Properties predicted by machine learning for known or invented materials:

ML-r2SCAN run on Er2FeNi4Ge3 [P-4m2] finished: ρλ = 16.4 ×10⁻¹⁶ Ω m²
ML-r2SCAN+rVV10 run on Sc2La2SeO [I4/mmm] finished: reflectance dip wavelength = 464 nm
ML-r2SCAN run on Ag3Fe3Cr3O10 [P-31m], at 300 K finished: heat-capacity-weighted mean anharmonic linewidth relative to frequency (%) = 1.42
ML-r2SCAN run on Ca11C2N10 [P42/mnm], at 300 K finished: frequency at which the normalised accumulated lattice thermal conductivity reaches 50% = 85.0 cm^-1
ML-r2SCAN+rVV10 run on Ag3V3SbSe4S4 [Pm] finished: elastic stiffness C11 = 91 GPa
ML-r2SCAN+rVV10 with HSE06 band edges run on ordered Cd0.5Zn0.5Te [Cm], hydrogen interstitial, in the growth that favours it most (remark: further charges may be stable) finished: ΔEf(q = -1) with the Fermi energy at the VBM = 2.91 eV
ML-r2SCAN+rVV10 run on CaGe2Bi [P21/m] finished: interband ε2 at 0.5 eV = 38.1
ML-r2SCAN+U run on Os2Zn2Sr3BaO12 [P4/mmm] finished: elastic stiffness C12 = 105 GPa
ML-r2SCAN run on BaPrHoGe3O10 [P-1] finished: polaron mass for electrons = 0.71 m0
ML-r2SCAN run on In2Zn3Ca6S12 [P-3], at 300 K finished: frequency at which the normalised accumulated lattice thermal conductivity reaches 90% = 134 cm^-1
ML-r2SCAN+rVV10 run on C8Li13CdCl2N5O4 [P-1] finished: energy separation ΔE to the next valence band = 0.006 eV
ML-r2SCAN run on Pt6TaZn [P4/mmm] finished: bulk modulus = 256 GPa
ML-r2SCAN+U run on Mo3Ni2Li2O12 [C2/c] finished: volume = 12.8 Å³ per atom
ML-r2SCAN run on AlAu2Rh [Cmcm] finished: reflectance dip wavelength = 498 nm
ML-r2SCAN run on HgCrV4 [Pmc21] finished: largest intraband plasma frequency = 2.70 eV
ML-r2SCAN run on erbium orthovanadate (ErVO4) [I41/amd], at 300 K finished: frequency at which the normalised accumulated lattice thermal conductivity reaches 90% = 179 cm^-1